Machine-learning estimates for possibly hypothetical materials (not calculations):

| Compound | Method | Remark | Hole barrier height [eV] |
|---|---|---|---|
| VCoSi on diamond(001) | ML-r2SCAN with HSE06 band edges | this method failed a lab check | 1.2 |
| YRh in contact with ZnO(10-10) | ML-r2SCAN with HSE06 band edges | this method failed a lab check | 2.8 |